Ba2 Bi2 O5 [P2_1/m] | ML-DFT (r2SCAN) (remark: without LO-TO splitting) | top zone-centre optical mode: 647 cm^-1
Na1 S2 Sm1 [R-3m] | ML-DFT (r2SCAN) (remark: without LO-TO splitting) | top zone-centre optical mode: 269 cm^-1
Ca17 Cr1 N18 Te3 Ti6 [P-1] | ML-DFT (r2SCAN) (remark: without LO-TO splitting) | top zone-centre optical mode: 789 cm^-1
Cu1 La1 O2 [P2_1/m] | ML-HSEsol (remark: without LO-TO splitting) | top zone-centre optical mode: 683 cm^-1